Estimates, from a fitted model

For each compound: ML-estimated optical refractive index; ML-estimated bulk modulus K [GPa]; ML-estimated modulus of rigidity [GPa]; ML-estimated enthalpy of formation [eV/at.]
Cr4Rb8N2O13: 1.71, 37, 16, -1.81
Na3Tm4Ge6In3O24: 1.80, 110, 48, -2.52
NdPrO3 (Pnma, No. 62): 2.13, 140, 61, -3.72
Zn3Lu4Li6O12: 1.87, 110, 60, -2.77
Cu1.92P0.0012N0.1188O0.96: 2.74, 100, 13, -0.49
Eu2GeO4: 1.97, 90, 41, -2.87
Si3Bi3O10.5: 2.02, 72, 44, -2.27
LiHgH4Br3O2: 1.78, 17, 7.1, -0.98